Output of a DFT surrogate

| Compound | Method | Unrelaxed work of separation [J/m²] |
|---|---|---|
| monolayer SnO/Sn(101) interface | ML-r2SCAN+rVV10 | 0.34 |